formula, method, remark, Young's modulus [GPa]
amorphous Zn46Sn24W17Si13 oxide, ML-r2SCAN+rVV10, a learned potential made the glass, 84
glassy Sn₇P₁₄Te₇₉, ML-r2SCAN+rVV10, a learned potential made the glass, 21
glassy As₅₃S₄₇, ML-r2SCAN+rVV10, a learned potential made the glass, 16
amorphous B71N29 at 1.725 g/cm³, ML-r2SCAN+rVV10, a learned potential made the glass, 141
amorphous Zr51W29Te20 oxynitride with 28% N, ML-r2SCAN+rVV10, a learned potential made the glass, 96
glassy Si₀.₆₁Ca₀.₃₄Al₀.₀₅O₁.₀₉N₀.₃₆₃, ML-r2SCAN+rVV10, a learned potential made the glass, 96
glassy Ga₂₅Ge₃₄Se₁₁S₃₀, ML-r2SCAN+rVV10, a learned potential made the glass, 57
amorphous Fe81Li13P6, ML-r²SCAN, a learned potential made the glass; the modulus is about 15% above a fully relaxed glass's, 118
glassy W₄₈P₁₇N₃₅, ML-r²SCAN, a learned potential made the glass; the modulus is about 15% above a fully relaxed glass's, 196
"melt-quenched amorphous Ta₆₀Y₄₀ (at.%, ρ = 2.316 g/cm³)", ML-r2SCAN+rVV10, a learned potential made the glass, 73
amorphous Mo75P25, ML-r²SCAN, a learned potential made the glass; the modulus is about 15% above a fully relaxed glass's, 196
glassy (GeO₂)₀.₆₇₄(TiO₂)₀.₂₂₁(P₂O₅)₀.₁₀₅, ML-r2SCAN+rVV10, a learned potential made the glass, 53